Estimates, from a fitted model

For each compound: ML-estimated volume per atom [Å³]; ML-estimated formation enthalpy [eV atom⁻¹]
PoSO is 19.43 -0.60
Sr2U3H10C2O20 is 12.07 -2.1
NpV$_2$K$_4$O$_9$ (neptunium vanadium potassium oxide) is 15.83 -2.6
PuCd2Si2 [P4/mmm] is 20.5 -0.33
USe4I5 is 36.2 -0.54
UTl2Ni3Se6 is 22.5 -0.63
ordered Na$_{0.5}$Rb$_{1.5}$Np$_2$H$_2$Se$_2$O$_{13}$ is 15.23 -1.9
ThC$_3$ (thorium carbide) is 13.98 -0.24
Th$_3$Co$_3$P$_4$ (thorium cobalt phosphide) is 17.94 -1.3
UNi$_3$Ge (uranium nickel germanide) is 14.41 -0.45
Th-Rh compound Th$_2$Rh$_3$ is 20.3 -0.9
NaNpH$_2$TeO$_7$ is 12.68 -1.9
UCo$_5$Ge$_3$ (uranium cobalt germanide) is 13.55 -0.35
K$_4$NpH$_7$O$_9$ is 12.74 -1.7
MnPuO$_3$ (manganese plutonium oxide) is 11.92 -2.9
Li$_{0.2}$U$_3$MnAg$_{1.8}$O$_{11}$ is 13.44 -2.6
UMn5TlO11F is 11.86 -2.3
Sr$_3$NiUS$_6$ (strontium nickel uranium sulfide) is 23.2 -1.9
NaDyNiUO$_6$ is 12.25 -2.9
U0.92Np0.08O2 is 13.60 -3.8
S0.92O0.08SeU is 21.6 -1.8
Ba$_3$U$_2$P$_4$O$_{19}$ [C2/c, monoclinic] is 15.00 -3.1
Er-Np compound Er$_{0.7}$Np$_{0.3}$ is 28.8 -0.05
GdHUO5 is 13.20 -3.1
SrNp$_4$Ru$_3$O$_{12}$ (strontium neptunium ruthenium oxide) is 12.59 -2.7
PuMoSe5Br is 26.3 -0.9
Sc8U3Ni3C12 is 12.62 -0.63